crystal, symmetry, system, functional, remark, result
Sr8Zn4InRh7, R-3m, -, ML-PBEsol + spin-orbit coupling, -, ρ(300 K) 57 μΩ-cm
largely disordered CrTa on HfO₂, -, -, ML-r2SCAN meta-GGA, a learned potential made the glass; this method failed a lab check, "effective gate work function φm,eff 3.79 eV"
amorphous Si72P15B13 oxynitride with 78% N, -, -, ML-r2SCAN with HSE06's shift, a learned potential made the glass; this method failed a lab check, predicted Tauc optical gap 4.59 eV
ML arsenene supported on Ni(111), -, -, ML-r2SCAN+rVV10, -, energy per unit area to separate the interface into unrelaxed slabs 1.70 J m⁻²
YTi4N, Pmm2, (012) surface, ML-r2SCAN meta-GGA, -, OH adsorption energy (r2SCAN) -3.00 eV
MgMoN₂(0001) [P6₃/mmc] on a ZrSe₃(001) [P2₁/m] substrate, -, -, ML-r2SCAN+rVV10, this method failed a lab check, interface separation energy 1.50 J m⁻²
monoclinic La₁₂Re₈Hg₃Rh, Pc, -, ML-r2SCAN meta-GGA, -, G-modulus 20.1 GPa
amorphous Co54Si46 oxynitride with 29% N, -, -, ML-r2SCAN+rVV10, a learned potential made the glass, formation energy -1.87 eV atom⁻¹
amorphous Si83Y14Ta3 oxide, -, -, an ML model of a learned potential, -, mass density 2.71 g cm⁻³
Os(0001)/MgF₂(100) stack, -, -, ML-r2SCAN+rVV10 with HSE06 band edges, -, electron Schottky barrier 3.25 eV
bilayer of MgCl₂, -, -, ML-r2SCAN+rVV10, this method failed a lab check, separation work 0.168 J m⁻²
orthorhombic LaSbO₄, Pbca, -, ML-HSE06 hybrid DFT, -, predicted bandgap energy 4.39 eV
"amorphous As–Te–Se–S (44 at.% As, 12 at.% Te, 31 at.% Se and 13 at.% S)", -, -, an ML model of a learned potential, -, mass density 4.24 g cm⁻³
trigonal AlTi₄N₅ (112̄0) surface, P3m1, -, ML-r2SCAN meta-GGA, -, workfunction 3.37 eV
cubic NiZrF₆, Fm3̄m, -, ML-r2SCAN+U, -, effective mass of holes 16.4 mₑ
hexagonal Nb₂Fe₃Ga (101̄0) surface, P6₃/mmc, -, ML-r2SCAN meta-GGA, -, surface energy 2.50 J m⁻²
cubic BeGa₂Se₄ (211) surface, Fd3̄m, from the bulk band edges, ML-r2SCAN meta-GGA, -, VBM depth below vacuum 6.24 eV
NbB₂ on top of InGaAs₂(110), -, -, ML-r2SCAN meta-GGA, -, interface energy E_int 1.32 J m⁻²
orthorhombic Co₂Ir₂O₇, F222, -, ML-r2SCAN+U, -, predicted bandgap energy 0.00 eV
amorphous Si67Ge25B8 oxide, -, -, ML-r2SCAN+rVV10, a learned potential made the glass, formation energy -2.62 eV atom⁻¹
monoclinic BaTcO₄At, C2/m, -, ML-r2SCAN+rVV10, -, predicted bandgap energy 0.93 eV
amorphous Si49Zn29Ba13B9 oxide, -, -, ML-r2SCAN+rVV10, a learned potential made the glass, elastic modulus (E) 57 GPa
rhombohedral Cs₃Y₂Br₉ (112̄0) surface, R3̄c, from the bulk band edges, ML-r2SCAN+rVV10, -, VBM depth below vacuum 6.42 eV
hexagonal TaZn (101̄0) surface, P6₃/mmc, -, ML-r2SCAN meta-GGA, -, workfunction 4.52 eV
SrCr2VO6, Cmc21, -, ML-r2SCAN+U, -, conduction-band effective mass 8.0 mₑ
Pt(001) on Nb2C(01−11) (anti-CdI2 structure), -, -, ML-r2SCAN+rVV10, this method failed a lab check, work of interfacial separation per unit area 4.92 J m⁻²
orthorhombic CoSe₆ (110) surface, Cmcm, -, ML-r2SCAN meta-GGA, -, surface energy 0.13 J m⁻²
crystalline Hf₃YC₄ on ZrO₂, -, -, ML-r2SCAN meta-GGA, a learned potential made the glass, work per unit area to separate the interface without relaxation 4.18 J m⁻²
monoclinic Zn₁₆Ni₉PdPtAu (001) surface, Cm, -, ML-r2SCAN meta-GGA, -, workfunction 4.47 eV
cubic GaVNi₄, F4̄3m, -, ML-r2SCAN meta-GGA, -, G-modulus 87 GPa
amorphous LaSiTiOx (La:Si:Ti = 54:36:10), -, -, ML-r2SCAN+rVV10, a learned potential made the glass, elastic modulus (E) 79 GPa
CuPt2S4, P2/m, F on S's site, ML-HSE06 hybrid DFT, further charges may be stable, (+/0) charge transition level above the VBM 0.78 eV